Estimates, from a fitted model

For each compound: ML-estimated elastic constant C33 [GPa]; ML-estimated formation enthalpy [eV/atom]; ML-estimated thermal conductivity [W/(cm K)]
Zn5Si4: 152 -0.02 0.078
Zn2Sb: 85 -0.04 0.198
SrNb2Sb2ClF21: 37.7 -2.8 0.0109
InTaS4: 79 -0.9 0.0201
RuTeO3: 174 -1.1 0.0431
Co(TcO4)2: 52 -1.4 0.0263
GdO3: 183 -2.5 0.0270
SnTe2: 38.5 -0.21 0.0166